# Machine-learning estimates for possibly hypothetical materials

According to ML-DFT (r2SCAN), the (0001) facet of trigonal Bi4CdTe7 (P-3m1) has an ionization potential of 5.49 eV. At the ML-r2SCAN+rVV10 level, the (0 0 1) facet of monoclinic Ti(SCN)2 (C2/m) shows an ionization potential of 5.96 eV. According to ML-r2SCAN+rVV10, the (10-1) surface of BaMgAgBiI2 (P-1) has an ionization potential of 4.21 eV. According to ML-r2SCAN+rVV10, the (3 3 1) facet of cubic MgRh2Se4 (Fd-3m) has an ionization potential of 5.07 eV. At the ML-DFT (r2SCAN) level, the (1 1 0) facet of orthorhombic NiW2O6 (Pbcn) shows an ionization potential of 5.45 eV. At the ML-DFT (r2SCAN) level, the (1 1 2) facet of tetragonal NaCu2O(AsO4) (I4/mcm) shows an ionization potential of 6.20 eV. At the ML-r2SCAN+rVV10 level, the (100) surface of RbBiTe2 (P21/c) shows an ionization potential of 4.49 eV. According to ML-r2SCAN+rVV10, the (111) surface of C14H14N2O5 (P-1) has an ionization potential of 5.59 eV. According to ML-r2SCAN+U+rVV10, the (1 0 0) facet of tetragonal YCoO4 (I41md) has an ionization potential of 6.53 eV. According to ML-DFT (r2SCAN), the (10-17) facet of rhombohedral CsLaO2 (R-3m) has an ionization potential of 2.81 eV. According to ML-DFT (r2SCAN), the (023) surface of Ac4GaIrN7 (Cmc21) has an ionization potential of 3.08 eV. At the ML-r2SCAN+D4 level, the (0 0 1) facet of orthorhombic chromium trioxide (Pnma) shows an ionization potential of 8.82 eV. At the ML-r2SCAN+rVV10 level, the (1 0 0) facet of orthorhombic BeSc2S4 (Imm2) shows an ionization potential of 6.19 eV. According to ML-DFT (r2SCAN), the (0 1 1) facet of orthorhombic Zn2SiS4 (C2221) has an ionization potential of 6.56 eV. According to ML-r2SCAN+U, the (0001) surface of HgMnTeO6 (P312) has an ionization potential of 7.08 eV. According to ML-DFT (r2SCAN), the (0 1 1) facet of orthorhombic ScIn(AsO4)2 (Amm2) has an ionization potential of 8.02 eV.